Predictions of a model fitted to DFT for real and hypothetical materials

When amorphous Si13Ga17As4Te66 is calculated with ML-r2SCAN+rVV10 (remark: a learned potential made the glass), the formation energy is -0.09 eV atom⁻¹.